Predictions of a model fitted to DFT for known or invented materials (not simulated directly):

We ran ML-r²SCAN+rVV10 with HSE06 band edges on I213 Hg3S2Cl2(100) on R-3 Ba2BiSbO6(10-14) and found that its hole barrier from Hg₃S₂Cl₂ into Ba₂BiSbO₆ is -1.26 eV.
When Cmce Ba5Sb4(100) on P4/nmm PrOI(001) is calculated with ML-r²SCAN+rVV10 with HSE06 band edges (remark: 4f levels left out), the hole barrier from Ba₅Sb₄ into PrOI is 2.74 eV.
When trigonal La₂O₂Se(0001) on hexagonal ZnO(0001)A, coincidence cell 3 is calculated with ML-r²SCAN+rVV10 with HSE06 band edges, the hole barrier from La₂O₂Se into ZnO is 1.12 eV.
When cubic BaF₂(111) on mullite-type Bi₂Al₄O₉(001) is calculated with ML-r²SCAN+rVV10 with HSE06 band edges, the hole barrier from BaF₂ into Bi₂Al₄O₉ is -3.11 eV.
When monoclinic ScTaO₄(010) on cubic InP(110) is calculated with ML-r²SCAN+rVV10 with HSE06 band edges, the hole barrier from ScTaO₄ into InP is -2.87 eV.
We ran ML-r²SCAN+rVV10 with HSE06 band edges on Pn-3m Ag2O(110) on Fm-3m RbBr(110) and found that its hole barrier from Ag₂O into RbBr is 2.07 eV.
We ran ML-r²SCAN+rVV10 with HSE06 band edges on defect chalcopyrite ZnAl₂Te₄(100) on cubic CaTe(100) and found that its hole barrier from ZnAl₂Te₄ into CaTe is -1.57 eV.
When cubic NbRuSb(110) on cubic K₂Pt(110) is calculated with ML-r²SCAN+rVV10 with HSE06 band edges, the hole barrier from NbRuSb into K₂Pt is 1.41 eV.
When TiO₂(112) [I4₁/amd] on trigonal SiO₂(101̄0) is calculated with ML-r²SCAN+rVV10 with HSE06 band edges, the hole barrier from TiO₂ into SiO₂ is 0.76 eV.
When orthorhombic InSbS₃(001) on perovskite KMgH₃(100) is calculated with ML-r²SCAN+rVV10 with HSE06 band edges, the hole barrier from InSbS₃ into KMgH₃ is -0.89 eV.
We ran ML-r²SCAN+rVV10 with HSE06 band edges on cubic RuS₂(100) on tetragonal InPS₄(100), coincidence cell 2 and found that its hole barrier from RuS₂ into InPS₄ is 0.63 eV.
When antifluorite Mg₂Si(111) on trigonal SiO₂(011̄1) is calculated with ML-r²SCAN+rVV10 with HSE06 band edges, the hole barrier from Mg₂Si into SiO₂ is 5.01 eV.
We ran ML-r²SCAN+rVV10 with HSE06 band edges on rhombohedral Sb₂Te₃(0001) on anti-Ruddlesden-Popper Ca₄P₂O(001) and found that its hole barrier from Sb₂Te₃ into Ca₄P₂O is 0.17 eV.
When cubic CsF(100) on orthorhombic AlInN₂(100) [wurtzite (11-20)], coincidence cell 3 is calculated with ML-r²SCAN+rVV10 with HSE06 band edges, the hole barrier from CsF into AlInN₂ is -4.32 eV.
We ran ML-r²SCAN+rVV10 with HSE06 band edges on P42/mnm MnF2(101) on P4/nmm LaCuOSe(102) and found that its hole barrier from MnF₂ into LaCuOSe is -2.12 eV.
When triclinic Nb₂Se₉(010) on trigonal Pr₂O₂S(0001) is calculated with ML-r²SCAN+rVV10 with HSE06 band edges (remark: 4f levels left out), the hole barrier from Nb₂Se₉ into Pr₂O₂S is 0.76 eV.
When orthorhombic NdRhO₃(100) on monoclinic SrNb₂O₆(010) is calculated with ML-r²SCAN+rVV10 with HSE06 band edges (remark: 4f levels left out), the hole barrier from NdRhO₃ into SrNb₂O₆ is 1.94 eV.
We ran ML-r²SCAN+rVV10 with HSE06 band edges on cubic NaCl(110) on chalcopyrite CuAlTe₂(001) and found that its hole barrier from NaCl into CuAlTe₂ is -2.16 eV.
When orthorhombic Ca₂Ge(001) on Ba₂Si(001) [Pnma] is calculated with ML-r²SCAN+rVV10 with HSE06 band edges, the hole barrier from Ca₂Ge into Ba₂Si is 0.13 eV.
When cubic CdTe(110) on cubic CsH(100) is calculated with ML-r²SCAN+rVV10 with HSE06 band edges, the hole barrier from CdTe into CsH is 0.03 eV.
We ran ML-r²SCAN+rVV10 with HSE06 band edges on Fm-3m SrF2(111) on Pbca ZnAs(001) and found that its hole barrier from SrF₂ into ZnAs is -5.53 eV.
When P-31m Li2ZrF6(10-11) on Fm-3m LaN(100) is calculated with ML-r²SCAN+rVV10 with HSE06 band edges, the hole barrier from Li₂ZrF₆ into LaN is -7.06 eV.
When SiO₂(001) [P4₁2₁2] on tetragonal CuGaSe₂(101) is calculated with ML-r²SCAN+rVV10 with HSE06 band edges, the hole barrier from SiO₂ into CuGaSe₂ is -3.61 eV.
When cubic ZnS(110) on cubic GaAs(100) is calculated with ML-r²SCAN+rVV10 with HSE06 band edges, the hole barrier from ZnS into GaAs is -1.41 eV.
We ran ML-r²SCAN+rVV10 with HSE06 band edges on P42/mmc PtS(101) on I4/mmm Tb2O2Te(101) (remark: 4f levels left out) and found that its hole barrier from PtS into Tb₂O₂Te is -0.57 eV.
When CaFe2O4-type SrIn₂O₄(100) on InAlN₂(010) [Pmc2₁] [wurtzite (10-10)] is calculated with ML-r²SCAN+rVV10 with HSE06 band edges, the hole barrier from SrIn₂O₄ into InAlN₂ is -1.39 eV.
When orthorhombic Rh₂O₃(100) on cubic RbCl(100) is calculated with ML-r²SCAN+rVV10 with HSE06 band edges, the hole barrier from Rh₂O₃ into RbCl is 2.92 eV.
When orthorhombic Sr₂In₂O₅(100) on tetragonal MgF₂(101) is calculated with ML-r²SCAN+rVV10 with HSE06 band edges, the hole barrier from Sr₂In₂O₅ into MgF₂ is 4.83 eV.
We ran ML-r²SCAN+rVV10 with HSE06 band edges on double perovskite Ca₃WO₆(101̄) on SiO₂(100) [I4̄2d], coincidence cell 3 and found that its hole barrier from Ca₃WO₆ into SiO₂ is 1.49 eV.
We ran ML-r²SCAN+rVV10 with HSE06 band edges on hexagonal MoS₂(0001) on monoclinic BaBiO₃(010), coincidence cell 3 and found that its hole barrier from MoS₂ into BaBiO₃ is -0.42 eV.
We ran ML-r²SCAN+rVV10 with HSE06 band edges on trigonal TiS₂(0001) on cubic CdS(110) and found that its hole barrier from TiS₂ into CdS is 0.45 eV.
When cubic BAs(110) on tetragonal AlInAs₂(100) [zincblende (110)] is calculated with ML-r²SCAN+rVV10 with HSE06 band edges, the hole barrier from BAs into AlInAs₂ is 0.48 eV.